Surrogate-model predictions

With estimated r2SCAN, we obtain for In migration by the interstitial mechanism in ZrSiO4 (I41/amd) (zircon-type, charge +3) a migration barrier of 0.36 eV.
With ML-r2SCAN, we obtain for diffusion of interstitial Au in zincblende BAs (q = +1) a migration barrier of 1.2 eV.
With estimated r2SCAN, we obtain for diffusion of the Sr_{In}-Va_{In} complex in bixbyite In2O3 (q = -4) a migration barrier of 2.34 eV.
With surrogate r2SCAN, we obtain for diffusion of interstitial Se in diamond-cubic Si (q = 0) a migration barrier of 1.36 eV.
With estimated HSE06, we obtain for diffusion of interstitial Lu in tetragonal SrTiO3 (q = +3) a migration barrier of 1.91 eV.
Calculations on diffusion of interstitial vanadium in zincblende InP (q = +1) with ML-r2SCAN yield a migration barrier of 1.04 eV.
Calculations on diffusion of the Cd_{Y}-Va_{Y} complex in bixbyite Y2O3 (q = -4) with ML-estimated r2SCAN yield a migration barrier of 2.33 eV.
With ML-predicted r2SCAN, we obtain for diffusion of interstitial Sc in zincblende ZnSe (q = +1) a migration barrier of 1.14 eV.
With estimated r2SCAN, we obtain for diffusion of the C_{As}-Va_{As} complex in zincblende AlAs (q = -2) a migration barrier of 2.61 eV.
Calculations on P migration by the interstitial mechanism in Al2O3 (C2/m) (θ-phase, charge +1) with estimated HSE06 yield a migration barrier of 0.66 eV.
Calculations on diffusion of interstitial Fe in bixbyite Sc2O3 (q = +3) with ML-r2SCAN yield a migration barrier of 1.54 eV.
With ML-estimated r2SCAN, we obtain for diffusion of interstitial B in cuprite Cu2O (q = +3) a migration barrier of 0.77 eV.
Calculations on diffusion of the Re_{Ti}-Va_{Ti} complex in anatase TiO2 (q = -3) with ML-r2SCAN yield a migration barrier of 2.89 eV.
Calculations on diffusion of interstitial Te in α-quartz SiO2 (q = -2) with ML-estimated HSE06 yield a migration barrier of 0.6 eV.
Calculations on diffusion of interstitial B in garnet Y3Al5O12 (q = -1) with surrogate HSE06 yield a migration barrier of 1.41 eV.
Calculations on diffusion of interstitial Nb in zincblende BN (q = +1) with ML-estimated HSE06 yield a migration barrier of 1.8 eV.
Calculations on Mo migration by the interstitial mechanism in LaAlO3 (R-3c) (rhombohedral, charge +2) with surrogate r2SCAN yield a migration barrier of 2.32 eV.
With surrogate HSE06, we obtain for Cr migration by the interstitial mechanism in ZnO (P63mc) (wurtzite, charge +1) a migration barrier of 0.65 eV.
Calculations on diffusion of the F_{Rh}-Va_{Rh} complex in fcc Rh with ML-estimated r2SCAN yield a migration barrier of 1.16 eV.
With estimated r2SCAN, we obtain for diffusion of interstitial N in zircon-type HfSiO4 (q = -1) a migration barrier of 1.18 eV.
Calculations on diffusion of interstitial In in β-Ga2O3 (q = +1) with estimated HSE06 yield a migration barrier of 0.97 eV.
Calculations on diffusion of interstitial Cd in diamond-cubic C (q = 0) with estimated HSE06 yield a migration barrier of 3.7 eV.
With ML-estimated r2SCAN, we obtain for N migration by the vacancy mechanism in W (Im-3m) (bcc, on W's site, paired with a vacancy of W) a migration barrier of 1.81 eV.
With surrogate r2SCAN, we obtain for diffusion of the Sn_{Zn}-Va_{Zn} complex in zincblende ZnS (q = -2) a migration barrier of 1.67 eV.